compound	theory	remark	hole barrier from the first layer into the second [eV]
GaAs–In0.3125Al0.6875As heterointerface, pseudomorphic on In0.9375Al0.0625P(001)	ML-HSE06+SOC	this method failed a lab check	0.48